Values estimated by a neural network for real and hypothetical materials (not calculations)

With ML-DFT-r2SCAN, we obtain for the (11-2) face of MgS6ThTl2 (P2_1/c, #14) a valence band maximum below the vacuum level of 5.82 eV.